Rough figures, taken from calculations and perturbed at random

Crystal & Space group & Case & Method & Remark & Result \\
\hline
CdTe & F-43m & Cl migration by the vacancy mechanism, zinc-blende, on Te's site, paired with a vacancy of Te, charge +3 & approximate r2SCAN & The guest and the vacancy have formal charges of one sign, so they may repel, and be kept together only by the definition; The lowest form's or the saddle's largest moves, in the smaller cell and then in HSE06, add up to over 0.8 Å, so HSE06's value is less sure & migration barrier (in all three dimensions) 1.3 eV \\
fluorite-type calcium fluoride & Fm$\bar{3}$m & calcium-vacancy-assisted migration of calcium-site titanium, neutral charge state & approximate r2SCAN & - & migration barrier (in all three dimensions) 1.66 eV \\
zinc oxide & - & oxygen-vacancy-assisted migration of oxygen-site fluorine, 1+ charge state & approximate HSE06 & - & migration barrier (within the (0 0 1) plane) 2.65 eV \\
orthorhombic yttrium fluoride & Pnma & sulfur hopping between interstitial positions, 2+ charge state & approximate HSE06 & - & migration barrier (along [0 1 0]) 0.83 eV \\
indium phosphide & - & copper hopping between interstitial positions, 1+ charge state & approximate r2SCAN & - & migration barrier (in all three dimensions) 0.18 eV \\
zincblende boron arsenide & F$\bar{4}$3m & manganese hopping between interstitial positions, neutral charge state, unpaired electrons: 3 & approximate r2SCAN & - & migration barrier (in all three dimensions) 1.79 eV \\
gallium phosphide & - & manganese hopping between interstitial positions, neutral charge state, unpaired electrons: 3 & approximate r2SCAN & - & migration barrier (in all three dimensions) 0.37 eV \\
zincblende zinc sulphide & F$\bar{4}$3m & zinc-vacancy-assisted migration of zinc-site sodium, 3- charge state & approximate HSE06 & The guest and the vacancy have formal charges of one sign, so they may repel, and be kept together only by the definition; In r2SCAN a form with the empty site further from the guest, or the host further rearranged, lies up to 0.3 eV below the lowest compact form; The r2SCAN search in 216 sites also met a path whose top is at only about 0.9 eV & migration barrier (in all three dimensions) 1.71 eV \\
magnesium oxide & - & oxygen-vacancy-assisted migration of oxygen-site nitrogen, 1+ charge state & approximate r2SCAN & - & migration barrier (in all three dimensions) 2.26 eV \\
bulk 2H-molybdenum disulphide & P6$_{3}$/mmc & sulfur-vacancy-assisted migration of sulfur-site selenium, neutral charge state & approximate r2SCAN & At the highest saddle the closed shell isn't the lowest electronic state; If the spin changes on the way, to 2 unpaired electrons, the barrier in r2SCAN could be as low as 2.49 eV; If the spin changes on the way, to 2 unpaired electrons, the barrier in HSE06 could be as low as 2.41 eV & migration barrier (within the (0 0 1) plane) 2.65 eV \\
bixbyite scandia & Ia$\bar{3}$ & hafnium hopping between interstitial positions, 4+ charge state & approximate r2SCAN & In r2SCAN another form that isn't compact lies up to 0.1 eV below the one that the barrier counts from & migration barrier (in all three dimensions) 2.54 eV \\
WSe2 & P63/mmc & As migration by the interstitial mechanism, bulk 2H, charge 0, unpaired electrons: 1 & approximate r2SCAN & - & migration barrier (within the (0 0 1) plane) 0.5 eV \\
silicon & - & platinum hopping between interstitial positions, neutral charge state & approximate r2SCAN & - & migration barrier (in all three dimensions) 0.07 eV \\
Si3N4 & P63/m & Al migration by the interstitial mechanism, β-phase, charge +3 & approximate HSE06 & - & migration barrier (along [0 0 1]) 0.49 eV \\
θ-aluminum oxide & C2/m & aluminum-vacancy-assisted migration of aluminum-site lanthanum, 3- charge state & approximate r2SCAN & The r2SCAN search in the smaller supercell gave a path whose top lies 0.3 eV above this path's highest saddle in that same cell & migration barrier (along [0 1 0]) 2.9 eV \\
α-quartz silica & P3$_{2}$21 & hydrogen hopping between interstitial positions, 1- charge state & approximate r2SCAN & - & migration barrier (along [0 0 1]) 0.41 eV \\
ZnSe & F-43m & In migration by the interstitial mechanism, zinc-blende, charge +1 & approximate HSE06 & - & migration barrier (in all three dimensions) 0.1 eV \\
monoclinic hafnia & P2$_{1}$/c & manganese hopping between interstitial positions, 3+ charge state, unpaired electrons: 4 & approximate r2SCAN & - & migration barrier (within the (1 0 0) plane) 2.93 eV \\
HfSiO4 & I41/amd & F migration by the vacancy mechanism, zircon-type, on O's site, paired with a vacancy of O, charge +1 & approximate r2SCAN & - & migration barrier (in all three dimensions) 3.79 eV \\
zircon-type ZrSiO$_{4}$ & I4$_{1}$/amd & potassium hopping between interstitial positions, 1+ charge state & approximate r2SCAN & - & migration barrier (along [0 0 1]) 0.03 eV \\
HfZrO4 & Pc & H migration by the interstitial mechanism, ordered ferroelectric, charge +1 & approximate r2SCAN & - & migration barrier (within the (0 1 0) plane) 0.57 eV \\
Y2O3 & Ia-3 & Zn migration by the interstitial mechanism, bixbyite, charge 0 & approximate HSE06 & In r2SCAN a form with the displaced host atom further from the guest, or the host further rearranged, lies up to 0.4 eV below the lowest compact form & migration barrier (in all three dimensions) 0.33 eV \\
monoclinic zirconium dioxide & P2$_{1}$/c & zirconium-vacancy-assisted migration of zirconium-site tantalum, 3- charge state & approximate r2SCAN & - & migration barrier (along [0 0 1]) 3.31 eV \\
rutile tin dioxide & P4$_{2}$/mnm & nickel hopping between interstitial positions, 2+ charge state, unpaired electrons: 2 & approximate r2SCAN & By the program's test, r2SCAN's top is a crossing of two electronic states, and not a smooth saddle & migration barrier (along [0 0 1]) 0.4 eV \\